Rough figures, taken from calculations and perturbed at random.

Q: What is the approximate PBE0 (+3/+1) level relative to the valence band maximum for the complex formed by a substitutional F impurity at the O site and a substitutional C impurity at the O site in monoclinic gallium sesquioxide (remark: the host may rearrange around C_O–F_O(+3))? A: about 2.80 eV.
When C on O's site next to Hf on Zr's site in monoclinic ZrO2 (P21/c) (remark: C_O–Hf_Zr(+6) may not be converged; C_O(+6) may not be converged) is treated with approximate DFT (r2SCAN), the pairing energy (energy cost of separating the pair) for (C<sub>O</sub>–Hf<sub>Zr</sub>)<sup>+6</sup> from C<sub>O</sub><sup>+6</sup> + Hf<sub>Zr</sub><sup>0</sup> is 0.08 eV.
If you need the lowest calculated energy vs. the NN pair (charge -3, separation 4.52 Å) for N on P's site next to a vacancy of Ga in zinc-blende GaP (F-43m) (remark: N_P–v_Ga can rearrange into a lower defect), approximate DFT (r2SCAN) gives about 0.31 eV.
The approximate hybrid DFT (HSE06) data give the metastable (0/−1) level relative to the valence band maximum for the complex formed by a N interstitial defect and a substitutional Ta impurity at the Hf site in baddeleyite-type hafnium(IV) oxide (remark: Ta_Hf–N_i can rearrange into a lower defect) as about 4.42 eV.
Method: approximate r²SCAN+rVV10 with HSE06 band edges; property: valence band offset of the film with respect to the substrate; structure: orthorhombic LaOS(110) on trigonal praseodymium oxyselenide (0001) (remark: 4f levels left out); value: 0.6 eV.
Note that the approximate hybrid DFT (HSE06) E<sub>mig</sub> for 3D diffusion for Zn migration by the interstitial mechanism in BN (F-43m, zinc-blende, charge +2) is 1.2 eV.
In this work, the E<sub>mig</sub> for 3D diffusion for C migration by the interstitial mechanism in Si (Fd-3m, diamond-cubic, charge 0) at the approximate DFT (r2SCAN) level is 0.9 eV.
Property: pairing energy (energy cost of separating the pair) for (Ga<sub>Mg</sub>–Ti<sub>Mg</sub>)<sup>-1</sup> from Ga<sub>Mg</sub><sup>-1</sup> + Ti<sub>Mg</sub><sup>0</sup>; system: the complex formed by a substitutional Ti impurity at the Mg site and a substitutional Ga impurity at the Mg site in B1 magnesium monoxide; approximate PBE0 value: 0.4 eV.
Density functional theory with approximate r²SCAN+rVV10 with HSE06 band edges puts the valence band offset of the bottom layer with respect to the top layer for In2Se3-oct on GeSe (remark: unreliable, as it has next to no gap; this method failed a lab check: barrier for holes) at about 1.23 eV.
Within approximate DFT (r2SCAN), the upper-bound estimate of the three-dimensional migration energy barrier for As migration by the vacancy mechanism in NiSi (Pnma, orthorhombic, on Si's site, paired with a vacancy of Si) comes to 2.5 eV.
System: the complex formed by a missing N atom and a substitutional C impurity at the N site in sinoite (disilicon dinitride oxide) (remark: C_N–v_N can rearrange into a lower defect; v_N can rearrange into a lower defect); functional: approximate DFT (r2SCAN); pairing energy (energy cost of separating the pair) for (C<sub>N</sub>–V<sub>N</sub>)<sup>+2</sup> from C<sub>N</sub><sup>+1</sup> + V<sub>N</sub><sup>+1</sup>: about 0.02 eV.
Within approximate hybrid DFT (HSE06), the metastable (0/−1) level relative to the valence band maximum for the complex formed by a missing O atom and a substitutional Na impurity at the Zn site in wurtzite zinc monoxide comes to 1.60 eV.
